# Learned estimates of DFT results

When crystalline Hf3TaN4 on top of a-Al2O3 is calculated with ML-r²SCAN (remark: a learned potential made the glass; this method failed a lab check), the metal gate effective work function is 4.93 eV. When Ca2NiAgAs4 (Amm2, no. 38) is calculated with ML-r²SCAN, the bulk modulus B_0 is 70 GPa. When amorphous SiO2/HfO2 with an oxide layer of 50% Li and 50% Sr is calculated with ML-r²SCAN (remark: a learned potential made the glass; this method failed a lab check; the HfO2 is largely crystalline), the shift in threshold voltage is -1.048 V. We ran ML-r2SCAN+rVV10 on SnSb2Te4 (R-3m, no. 166) and found that its average lattice thermal conductivity κ_L at 300 K without isotope scattering (Boltzmann transport equation, r2SCAN) is 1.26 W/m-K.